Estimates, from a fitted model

Columns: ML-estimated formation enthalpy [eV/atom]; ML-estimated highest Γ-point phonon frequency [cm⁻¹]
Rb6TiW3S14: -1.11 538
BiSn3: -0.06 114
GdCo0.6Fe0.4O2.985: -2.70 675
Dy3YO4F4: -4.21 585
Zr1.12Ir0.5292O0.4508Sb0.9: -1.46 415
MnTl2C2O4: -1.16 1488
Al2Co3 (Cmc21, orthorhombic): -0.38 400
Cs2SO3: -1.94 1014
Ca5Ru3F: -0.68 319
In7Co10: 0.00 267
O26H16: -0.19 3447
terbium trialuminide: -0.46 317
P2S5: -0.24 631
Cs2TaS3: -1.44 421
Ce2As: -1.10 159
P0.75Sb0.25: -0.03 426